Estimates, from a fitted model

For each compound: ML-estimated forbidden gap [eV]; ML-estimated formation enthalpy [eV atom⁻¹]; ML-estimated high-frequency dielectric constant; ML-estimated Debye temperature [K]; ML-estimated thermal conductivity [W/(m K)]
K2NaAl0.7In0.3As2: 1.30 -0.66 6.2 234 0.97
OsBr4 (Cmmm): 1.20 -0.31 6.1 121 1.50
Na$_{0.85}$Li$_{0.15}$Sn$_3$P$_3$: 1.41 -0.27 11 248 1.70
HfBr$_4$: 4.01 -1.6 3.7 118 0.90
Cd2Sn1.85Si0.15As3P: 0.56 -0.16 12 237 2.62
Pb$_2$Ir$_{0.3}$SbRu$_{0.7}$O$_{6.5}$ (#227): 1.21 -1.4 6.5 320 1.74
Al0.73Ga0.27N (P63mc): 5.14 -1.4 4.4 823 33.0
BiAsYO$_4$Cl: 2.51 -2.2 5.0 327 1.65